Estimates for ideal, clean interfaces

We ran estimated r2SCAN+rVV10 on the Cr3C2(001) [Pnma]/CsBr(110) [Pm-3m] interface (remark: this method failed a lab check: work of separation) and found that its work of separation is 0.56 J/m².
When Pm-3m ScRh3(100) on F-43m AlSb(100) is calculated with estimated r2SCAN+rVV10 (remark: this method failed a lab check: work of separation), the work of separation is 3.94 J/m².